# Estimates from a network trained on simulations for known or invented materials (not first-principles results)

Task: estimate the ML-r2SCAN result for Sr6ErRh(ScO3)6(01-12) [R-3].
Answer: scalar surface stress ½ Tr f (positive if tensile) 0.41 N/m

Q: What does ML-r2SCAN give for Sr2Zn3Ge4Sb [P-4m2]?
A: The rms band velocity at the Fermi level is 9.9 ×10⁵ m/s.

Q: What does ML-r2SCAN give for Ir12P7 [P-6]?
A: The bulk modulus is 266 GPa.

Task: estimate the ML-r2SCAN result for Zn3Ga3Ni14Au4 [Cm].
Answer: E_coh per atom 3.95 eV/atom

Task: estimate the ML-r2SCAN result for IrMnP [P21/c].
Answer: E_coh with spin-orbit coupling 4.96 eV/atom

Q: What does ML-r²SCAN+rVV10 shifted to the HSE06 gap give for C6H22N4O16P4Zn4 [P-1]?
A: The absorption coefficient at 589 nm from direct transitions is 0.0 per μm.

Task: estimate the ML-r²SCAN+rVV10 and r²SCAN result for Sr4CaTe5 [C2/m].
Answer: ⟨ħω_LO⟩ 21.7 meV

Task: estimate the ML-r2SCAN result for Hf3Mo4Cu [Pmmm].
Answer: C66 65.3 GPa

Q: What does ML-r²SCAN+U give for Ca2CrVO6 [P-1] (300 K)?
A: The frequency ω at which the normalized cumulative κ_L reaches 90% is 309 1/cm.

Task: estimate the ML-r2SCAN result for Ga5Tl3(11-22) [P63/mcm].
Answer: scalar surface stress ½ Tr f (positive if tensile) 0.63 N/m

Q: What does ML-r2SCAN give for K4Na2TeO6 [P21/c]?
A: The C12 is 34 GPa.

Q: What does ML-r²SCAN+rVV10 shifted to the HSE06 gap give for HoSc2Ir2Br15 [P4/nmm]?
A: The lowest photon energy with direct absorption coefficient α_dir ≥ 1 μm⁻¹ is 2.79 eV.